Estimates, from a fitted model

Columns: ML-estimated highest optical phonon frequency [cm-1]; ML-estimated formation enthalpy [eV/atom]; ML-estimated indentation hardness [GPa]; ML-estimated total thermal conductivity [W/(m K)]
LaFeSe0.08S2.92: 372 -1.55 2.80 1.41
RbTa(SiO3)3: 1165 -3.05 7.9 2.42
SrBa2WO6: 820 -2.97 5.9 1.56
Cd₉Ce₂P₈: 291 -0.53 3.15 2.62
Rh₄Si₄Sr: 434 -0.84 10.7 18.0
Br₂HSb: 1462 -0.33 0.72 0.91
Er8Si3S6N8: 806 -1.93 8.4 3.47
Ho₃O₁₂Y₅: 618 -3.93 8.3 7.1